Estimates, from a fitted model

ML-estimated Young's modulus [GPa]
Ti3Si0.54Ge0.46C2: 319
Ta0.8V0.2C: 505
Cu₀.₉Ag₀.₁: 126
Gd₃TaO₇: 195
ScO: 265
Al₁₅Cu₁₈Hg₂: 155
NbC₀.₇₈₃Zr₀.₀₈₇: 361
Li₃TmTeS₂: 68
Nd₃YSn₃SO₁₁: 170
C₃Hf₂Ni₂: 277
Ba₂SiPdO₆ (I4/m): 110
WV₂: 163
Cu7S3O16: 84
CoLiSi: 127
TiNiW: 245
Hf₀.₃Nb₀.₇B₂: 547
MnZn16: 109
TiZnCu2Sb2: 114
SnTa: 179
Na2PtC1.9N0.1: 59
Er₇I₁₂O₂F: 34.8
Pt₀.₇Rh₀.₃: 234
Si₂AlN: 199
Al0.76In0.04Co6.32W0.88: 260
Y₀.₁Tm₀.₉: 69
Pt₀.₉Rh₀.₁: 184
PrB2: 252
Al(NiB)2: 254
Ru0.9Au0.1: 404
AlAg₃F₆: 49.3
AsC₄Ca₄Nb: 102
Ba₀.₄₂Zn₄Sb₁₀.₂₄Si₁.₇₆: 67